Surrogate-model predictions

Sb on Si's site next to interstitial vanadium (V, which isn't a vacancy) in zinc-blende SiGe (F-43m) (an ordered alloy) was studied in surrogate hybrid DFT (HSE06), where its complex binding energy for Fermi energy at mid-gap (isolated defects minus complex) equals -0.15 eV.
B on Hf's site next to interstitial Li in HfO2 (Pca21) was studied in estimated hybrid DFT (HSE06), where its complex binding energy for (B_Hf–Liᵢ)³⁻ from B_Hf²⁻ + Liᵢ⁻ (isolated defects minus complex) equals 1.7 eV.
Within surrogate hybrid DFT (HSE06), P on C's site next to a vacancy of Si in 4H-SiC (P63mc) is found to have a complex binding energy for (P_C–V_Si)²⁻ from P_C⁺ + V_Si³⁻ (isolated defects minus complex) of 3.43 eV.
Within ML-hybrid DFT (HSE06), a defect pair of a substitutional carbon impurity and a substitutional beryllium impurity (CGe–BeGe) in germanium-I is found to have a complex binding energy for (Be_Ge–C_Ge)²⁻ from Be_Ge²⁻ + C_Ge⁰ (isolated defects minus complex) of 0.05 eV.
A defect pair of a nitrogen interstitial and gallium at the hafnium position (Nᵢ–Ga_Hf) in hafnon (hafnium orthosilicate) was studied in ML-hybrid DFT (HSE06), where its complex binding energy for (Ga_Hf–Nᵢ)⁴⁻ from Ga_Hf²⁻ + Nᵢ²⁻ (isolated defects minus complex) equals -0.87 eV.
Within surrogate hybrid DFT (HSE06), Mn on Al's site next to Zr on Al's site in wurtzite AlN (P63mc) is found to have a complex binding energy for Fermi energy at mid-gap (isolated defects minus complex) of 0.76 eV.
A defect pair of tantalum at the zirconium position and tin at the zirconium position (TaZr–SnZr) in monoclinic zirconium dioxide was studied in surrogate hybrid DFT (HSE06), where its complex binding energy for neutral defects (isolated defects minus complex) equals 0.44 eV.
Within estimated hybrid DFT (HSE06), a defect pair of a substitutional tellurium impurity and a substitutional silver impurity (TeSi–AgSi) in c-silicon is found to have a complex binding energy for (Ag_Si–Te_Si)⁻ from Ag_Si⁻ + Te_Si⁰ (isolated defects minus complex) of 2.16 eV.
A defect pair of a chlorine interstitial and aluminum at the gallium position (Clᵢ–Al_Ga) in wurtzite gallium(III) nitride (P6₃mc) was studied in ML-estimated hybrid DFT (HSE06), where its complex binding energy for Fermi energy at the conduction band edge (isolated defects minus complex) equals 0.33 eV.
A defect pair of yttrium at the indium position and sulfur at the phosphorus position (YIn–SP) in zincblende indium(III) phosphide (F-43m) was studied in ML-hybrid DFT (HSE06), where its complex binding energy for Fermi energy at the valence band edge (isolated defects minus complex) equals 0.15 eV.
A defect pair of an oxygen vacancy and an aluminum-on-oxygen antisite (VO–AlO) in α-aluminum oxide (R-3c) was studied in ML-hybrid DFT (HSE06), where its complex binding energy for Fermi energy at mid-gap (isolated defects minus complex) equals 1.84 eV.
Within estimated hybrid DFT (HSE06), a defect pair of a beryllium interstitial and bromine at the oxygen position (Beᵢ–Br_O) in bixbyite indium(III) oxide (Ia-3) is found to have a complex binding energy for neutral defects (isolated defects minus complex) of -0.51 eV.
Within ML-predicted hybrid DFT (HSE06), a defect pair of magnesium at the boron position and calcium at the boron position (MgB–CaB) in h-boron nitride is found to have a complex binding energy for (Ca_B–Mg_B)⁰ from Ca_B⁰ + Mg_B⁰ (isolated defects minus complex) of 1.93 eV.
Within ML-estimated hybrid DFT (HSE06), a defect pair of a lanthanum vacancy and sodium at the lanthanum position (VLa–NaLa) in A-type lanthana is found to have a complex binding energy for (Na_La–V_La)⁻ from Na_La⁰ + V_La⁻ (isolated defects minus complex) of 1.09 eV.
Al on Hf's site next to Cd on Hf's site in HfZrO4 (Pc) (an ordered alloy) was studied in ML-hybrid DFT (HSE06), where its complex binding energy for neutral defects (isolated defects minus complex) equals 1.15 eV.
Within ML-estimated hybrid DFT (HSE06), a defect pair of manganese at the cadmium position and chlorine at the tellurium position (MnCd–ClTe) in zincblende cadmium telluride (F-43m) is found to have a complex binding energy for (Cl_Te–Mn_Cd)⁰ from Cl_Te⁺ + Mn_Cd⁻ (isolated defects minus complex) of 0.7 eV.